Values estimated by a neural network:

1. HoTiGa2Os [R3m]: ML-r²SCAN formation energy per atom -0.57 eV/atom
2. Zn2SnSe3 [Cc]: ML-r2SCAN+rVV10 formation energy per atom -0.62 eV/atom
3. Lu2Hf3Mg7Sc28Rh7 [P4mm]: ML-r²SCAN formation energy per atom -0.31 eV/atom
4. Y2Cu2Au [P4/mbm]: ML-r²SCAN formation energy per atom -0.45 eV/atom